# Surrogate-model predictions for possibly hypothetical materials

Formula & Symmetry & Case & Functional & ΔH$_{sol}$ (elemental solute reference) [eV] \\
\hline
Sn & I4$_{1}$/amd & dilute Pd solute & ML-r²SCAN & -0.49 \\